Estimated by a model fitted to DFT

ML-r²SCAN+rVV10 run on ZrAl3(001) [I4/mmm]/CuAlO2(01-12) [R-3m] junction (remark: this method failed a lab check: work of separation) finished: work of separation = 1.7 J m-2
ML-r²SCAN+rVV10 run on SmRh(110) [Pm-3m]/NdGa2(0001) [P6/mmm] junction finished: work of separation = 2.6 J m-2
ML-r²SCAN+rVV10 run on Pnma Ni2Si(001) on Pnma SnSe(100) (remark: this method failed a lab check: work of separation) finished: work of separation = 1.3 J m-2
ML-r²SCAN+rVV10 run on Pd7Se4(100) [P21212]/PtSb(10-10) [P63/mmc] junction finished: work of separation = 1.7 J m-2
ML-r²SCAN+rVV10 run on PdCoO2(01-12) [R-3m]/In(101) [I4/mmm] junction finished: work of separation = 1.6 J m-2
ML-r²SCAN+rVV10 run on R-3m Sr2NI(10-14) on P4mm PbTiO3(210) finished: work of separation = 2.2 J m-2
ML-r²SCAN+rVV10 run on Co2Al9(001) [P21/c]/TaNi2(001) [I4/mmm] junction finished: work of separation = 4.5 J m-2
ML-r²SCAN+rVV10 run on I4/mmm Tb2O2Te(103) on I4/mmm Bi2O2Se(103) finished: work of separation = 1.4 J m-2
ML-r²SCAN+rVV10 run on CaMg2N2(10-11) [P-3m1]/AlGaN2(010) [Pmc21] [wurtzite (10-10)] junction finished: work of separation = 1.2 J m-2
ML-r²SCAN+rVV10 run on AuSn(0001) [P63/mmc]/Mg(10-11) [P63/mmc] junction finished: work of separation = 2.4 J m-2
ML-r²SCAN+rVV10 run on Pt(100) [Fm-3m]/Gd3GaO6(110) [Cmc21] junction (remark: this method failed a lab check: work of separation) finished: work of separation = 1.7 J m-2
ML-r²SCAN+rVV10 run on TaB(101) covered by Zn(0001) (remark: this method has passed no lab check, and failed one on pairs that react) finished: work of separation = 2.7 J m-2